Estimated by a model fitted to DFT

estimated DFT-HSE06 run on monoclinic HfZrO₄ [Pc, monoclinic], (Al_Hf–Sb_Zr) defect complex, an ordered alloy (remark: shallow levels aren't counted) finished: transition level above valence band (0/-2) = 4.05 eV
surrogate DFT-HSE06 run on cubic C [Fd-3m, cubic], (Al_C–Ga_C) defect complex (remark: shallow levels aren't counted) finished: transition level below conduction band (-1/-2) = 0.75 eV
ML-DFT-HSE06 run on monoclinic ZrO2 [P21/c], C on O's site next to S on O's site (remark: shallow levels aren't counted) finished: transition level above valence band (+1/0) = 2.99 eV
ML-DFT-HSE06 run on α-Al2O3 [R-3c], Fe on Al's site next to N on O's site finished: binding energy (positive if they attract) (Fe_Al(0) + N_O(0) → Fe_Al–N_O(0)) = 0.58 eV
ML-DFT-HSE06 run on cubic BN, (P_B–W_B) defect complex finished: binding energy (positive if they attract) (P_B(0) + W_B(-1) + e⁻ → P_B–W_B(-2)) = 1.74 eV
ML-predicted DFT-HSE06 run on β-Ga₂O₃ [C2/m, monoclinic], (V_O–Niᵢ) defect complex finished: binding energy (positive if they attract) (v_O(0) + Ni_i(0) → v_O–Ni_i(0)) = 0.63 eV
surrogate DFT-r2SCAN run on cubic SiC [F-43m, cubic], As–vacancy pair moving on the C sublattice, 3C, q=+2 finished: migration barrier = 5.37 eV
ML-estimated DFT-HSE06 run on rutile GeO₂, (Be_Ge–V_Ge) defect complex finished: binding energy (positive if they attract) (between neutral defects) = 1.67 eV
surrogate DFT-HSE06 run on rutile TiO₂ [P4₂/mnm, tetragonal], (Nb_Ti–Ta_Ti) defect complex finished: binding energy (positive if they attract) (Nb_Ti(0) + Ta_Ti(0) → Nb_Ti–Ta_Ti(0)) = 0.03 eV
ML-DFT-HSE06 run on baddeleyite-type HfO₂, (Nb_Hf–Se_O) defect complex (remark: shallow levels aren't counted) finished: transition level above valence band (+5/+3) = 0.96 eV
estimated DFT-HSE06 run on monoclinic InGaZnO₄ [P2/m, monoclinic], (Ca_Ga–V_In) defect complex, an ordered alloy (remark: shallow levels aren't counted) finished: transition level above valence band (+1/0) = 0.51 eV
estimated DFT-HSE06 run on cubic In₂O₃, (Ge_In–Nb_In) defect complex finished: binding energy (positive if they attract) (Ge_In(+1) + Nb_In(+2) → Ge_In–Nb_In(+3)) = -0.48 eV
ML-predicted DFT-HSE06 run on diamond cubic Si [Fd-3m], P on Si's site next to interstitial Li (remark: shallow levels aren't counted) finished: transition level above valence band (+2/0) = 0.87 eV
ML-DFT-HSE06 run on GaP, Nᵢ diffusion, q=-1 finished: migration barrier = 1.57 eV
estimated DFT-HSE06 run on alpha-quartz SiO₂, (Nᵢ–Naᵢ) defect complex finished: binding energy (positive if they attract) (N_i(+2) + Na_i(+1) → N_i–Na_i(+3)) = -1.6 eV
ML-DFT-HSE06 run on 2H-WS₂, (Mo_W–Sn_W) defect complex finished: binding energy (positive if they attract) (Mo_W(0) + Sn_W(-2) → Mo_W–Sn_W(-2)) = -0.2 eV
ML-predicted DFT-HSE06 run on AlN, (Ga_Al–Nb_Al) defect complex (remark: shallow levels aren't counted) finished: transition level above valence band (+1/0) = 3.85 eV
estimated DFT-HSE06 run on GaN, (In_Ga–Cᵢ) defect complex finished: binding energy (positive if they attract) (In_Ga(0) + C_i(-1) → In_Ga–C_i(-1)) = 0.07 eV
surrogate DFT-HSE06 run on 2H-WSe₂ [P6₃/mmc, hexagonal], (Si_W–Sn_W) defect complex (remark: shallow levels aren't counted) finished: transition level above valence band (-2/-3) = 1.3 eV
ML-DFT-r2SCAN run on CdTe [F-43m], Sb migration by the interstitial mechanism, zinc-blende, charge -1 finished: migration barrier = 0.76 eV
ML-predicted DFT-HSE06 run on tetragonal SrTiO₃ [I4/mcm, tetragonal], (F_O–Cᵢ) defect complex finished: binding energy (positive if they attract) (Fermi level at the host's own trapped hole's level) = -0.12 eV
estimated DFT-HSE06 run on cubic Y₂O₃ [Ia-3, cubic], (C_O–Ga_Y) defect complex finished: binding energy (positive if they attract) (between neutral defects) = 1.66 eV
ML-DFT-HSE06 run on AlAs, (Be_Al–W_Al) defect complex finished: binding energy (positive if they attract) (Be_Al(-1) + W_Al(+2) → Be_Al–W_Al(+1)) = 0.67 eV
ML-predicted DFT-HSE06 run on zincblende SiGe [F-43m, cubic], (N_Ge–Fᵢ) defect complex, an ordered alloy (remark: shallow levels aren't counted) finished: transition level above valence band (0/-2) = 1.08 eV